Estimates for ideal, clean interfaces

estimated r2SCAN+rVV10 predicts that C2/c BiVO4(110) on Pna21 MgGeN2(100) has a work per unit area to separate the interface into two free surfaces of 1.53 J/m^2.
estimated r2SCAN+rVV10 predicts that A15 Nb3Te (110)/trigonal Te (10-10) (remark: this method failed a lab check: work of separation) has a work per unit area to separate the interface into two free surfaces of 3.69 J/m^2.
estimated r2SCAN+rVV10 gives monoclinic TaSe3 (10-2)/pyrochlore Bi2Ru2O7 (110) a work per unit area to separate the interface into two free surfaces of 0.8 J/m^2.
estimated r2SCAN+rVV10 gives SiC (100) [F-43m]/tetragonal MgF2 (100) a work per unit area to separate the interface into two free surfaces of 0.64 J/m^2.
estimated r2SCAN+rVV10 gives hexagonal Dy (0001)/rhombohedral RbNdS2 (10-11) (remark: this method failed a lab check: work of separation) a work per unit area to separate the interface into two free surfaces of 1 J/m^2.
estimated r2SCAN+rVV10 predicts that P63/mmc AuSn(10-10) on P6/mmm SrPd5(10-10) has a work per unit area to separate the interface into two free surfaces of 3.23 J/m^2.
estimated r2SCAN+rVV10 predicts that cubic RuAl (100)/tetragonal Ta2Si (101) has a work per unit area to separate the interface into two free surfaces of 6.2 J/m^2.
estimated r2SCAN+rVV10 gives orthorhombic Nb3B4 (001)/marcasite-type NiSb2 (101) a work per unit area to separate the interface into two free surfaces of 2.85 J/m^2.
estimated r2SCAN+rVV10 gives Pm-3m Ti3InN(100) on I4/m Ga2Te5(121) (remark: this method failed a lab check: work of separation) a work per unit area to separate the interface into two free surfaces of 2.56 J/m^2.
estimated r2SCAN+rVV10 gives Al (111) bonded to TiAl-terminated antiperovskite-type Ti3AlC (111) (remark: this method has passed no lab check, and failed one on pairs that react) a reversible work per unit area to separate the interface into two free surfaces of 3.23 J/m^2.
estimated r2SCAN+rVV10 predicts that Fm-3m LaP(100) on Fm-3m BaTe(100) has a work per unit area to separate the interface into two free surfaces of 0.47 J/m^2.
estimated r2SCAN+rVV10 gives tetragonal WB (001)/hexagonal Dy (10-10) a work per unit area to separate the interface into two free surfaces of 3.65 J/m^2.